Within ML-HSE06, Ba3TiO5 (I4/mcm) is found to have a predicted band gap of 4.18 eV.

Ba3Ca2Mg7 (R-3m) was studied in ML-r2SCAN, where its plasma frequency equals 2.91 eV.

Within ML-r2SCAN, Sr2Mg2O2SeS (P3m1) is found to have a static dielectric constant of 9.7.

the Mo3As (310) surface (#223) was studied in ML-r2SCAN, where its work function equals 4.27 eV.